Rough figures, taken from calculations and perturbed at random.

For the conduction-band offset (Si minus Si0.75Ge0.25) for the interface of Si on Si0.75Ge0.25(001) (remark: the alloy is an ordered stand-in), the approximate DFT (r2SCAN) value is about -0.13 eV.
Within the approximate hybrid DFT (HSE06) approximation, the conduction-band offset (GaP minus Si) for the GaP/Si(001) interface takes the value about 0.3 eV.
If you need the conduction-band offset (GaAs minus Ge) for the interface of GaAs on Ge(001), approximate hybrid DFT (HSE06) gives -0.04 eV.
Question: For the interface between Al0.25Ga0.75As and the GaAs(001) substrate, what is the conduction-band offset (Al0.25Ga0.75As minus GaAs) in approximate hybrid DFT (HSE06)? Answer: 0.15 eV.
Approximate hybrid DFT (HSE06) predicts the conduction-band offset (In0.5Al0.5As minus InP) for the interface between In0.5Al0.5As and the InP(001) substrate to be 0.25 eV.
Checked the approximate DFT (r2SCAN) conduction-band offset (Ge minus Si) for the interface of germanium grown on (111) silicon and got 0.28 eV.
The approximate DFT (r2SCAN) functional places the conduction-band offset (In0.5Al0.5P minus In0.5Ga0.5P) for the interface between In0.5Al0.5P and the In0.5Ga0.5P(001) substrate at 0.24 eV.
The approximate DFT (r2SCAN) conduction-band offset (Ge minus Si) for the interface of germanium grown on (110) silicon is -0.1 eV.
[approximate DFT (r2SCAN)] The conduction-band offset (In0.5Al0.5P minus In0.5Ga0.5P) for the interface between In0.5Al0.5P and the In0.5Ga0.5P(001) substrate is about 0.24 eV.
Approximate DFT (r2SCAN) conduction-band offset (Ge minus Si) for the interface of Ge on Si(001): 0.3 eV.
Question: For the interface of germanium grown on (001) silicon, what is the conduction-band offset (Ge minus Si) in approximate DFT (r2SCAN)? Answer: 0.37 eV.
Approximate DFT (r2SCAN) | the interface of Ge on Si0.25Ge0.75(001) (remark: the alloy is an ordered stand-in) | conduction-band offset (Ge minus Si0.25Ge0.75) | -0.02 eV
The approximate hybrid DFT (HSE06) conduction-band offset (In0.25Ga0.75N minus GaN) for the interface between In0.25Ga0.75N and the GaN(0001) substrate is -0.6 eV.
According to approximate DFT (r2SCAN), the conduction-band offset (In0.5Ga0.5P minus GaAs) for the interface between In0.5Ga0.5P and the GaAs(001) substrate equals about 0.26 eV.
Question: For the interface of In0.5Ga0.5As on InP(001), what is the conduction-band offset (In0.5Ga0.5As minus InP) in approximate hybrid DFT (HSE06)? Answer: about -0.2 eV.
Approximate DFT (r2SCAN) conduction-band offset (Ge minus Si) for the interface of germanium grown on (110) silicon: about -0.02 eV.
We report the approximate DFT (r2SCAN) conduction-band offset (Si0.75Ge0.25 minus Si) for the Si0.75Ge0.25/Si(001) interface (remark: the alloy is an ordered stand-in) as 0.01 eV.
The approximate DFT (r2SCAN) value of the conduction-band offset (In0.5Al0.5As minus In0.5Ga0.5As) for the interface of In0.5Al0.5As on In0.5Ga0.5As(001) is 0.7 eV.
